Estimates, from a fitted model

Columns: ML-estimated band gap E_g [electronvolts]; ML-estimated polycrystalline Young's modulus [GPa]; ML-estimated shear modulus [gigapascals]
NiO$_{0.75}$F$_{0.25}$ | 3.8, 190, 73
SrAl$_{1.9}$Ga$_{0.1}$Se$_{2}$S$_{2}$ | 4.2, 57, 23.3
Mg0.46Cu0.54Ti2O5 | 2.1, 190, 69
Na$_{2}$TiGeO$_{4.85}$N$_{0.15}$ | 3.8, 100, 38.4
MgAsSe$_{3}$ | 1.9, 46, 18.3
Bi$_{1.42}$Sb$_{0.58}$Te$_{3}$ | 0.15, 49, 19.2
RbZn$_{4}$Sb$_{3}$O$_{12}$ | 3.4, 140, 51
Na$_{3}$SrMg$_{2}$As$_{3}$ | 1.2, 61, 25.9
K$_{0.02}$Na$_{2.98}$DyP$_{2}$O$_{8}$ | 7.0, 90, 36.8
Hg$_{4}$La$_{2}$S$_{2}$Se$_{5}$ | 1.8, 50, 18.7
Sr$_{2}$LaNbO$_{6}$ | 4.0, 150, 57
Li$_{0.95}$Na$_{0.05}$InI$_{4}$O$_{12}$ | 4.3, 46, 18.9
Ba$_{5}$Al$_{1.28}$Ga$_{2.72}$Se$_{10}$ | 2.4, 49, 19.2
Cu$_{0.5}$Sn$_{0.03}$Ge$_{0.97}$Pb$_{1.75}$S$_{4}$ | 1.5, 48, 18.8
K$_{3}$Co$_{2}$P$_{3}$S$_{12}$ | 2.1, 27, 10.3
Te$_{0.71}$Se$_{0.29}$ | 0.70, 39, 14.8
Ge1.2In1.8Os2 | 0.14, 190, 72
MgTeIr | 0.9, 100, 36.0
In$_{0.94}$Ga$_{0.06}$As | 0.46, 72, 29.1
SbLaO$_{4}$ | 4.0, 130, 49.3
Sr$_{4}$Gd$_{2}$Er$_{2}$BeTe$_{11}$ | 1.3, 52, 20.9
LuO$_{0.06}$N$_{0.94}$ | 1.8, 340, 145
BeCa6P6Sn | 1.4, 80, 34.4
Zr$_{0.11}$Ti$_{0.89}$S$_{3}$ | 1.1, 65, 26.9
Hg$_{0.1}$Zn$_{2.9}$CdSe$_{4}$ | 2.1, 64, 23.7
Cs3LaCr6Sb3O24 | 1.9, 50, 20.1
Al0.93Ga0.07As0.56Sb0.44 | 1.6, 90, 36.5
BaTa$_{2}$Nb$_{2}$O$_{11}$ | 3.3, 140, 56
ZnGa0.3Al1.7O4 | 6.1, 270, 104
Mg$_{3}$Sb$_{1.06}$Bi$_{0.94}$ | 0.18, 39, 15.3
Cd$_{0.9}$Zn$_{0.1}$GeP$_{2}$ | 1.8, 100, 38.1
Cd3N2 | 0.41, 110, 41.5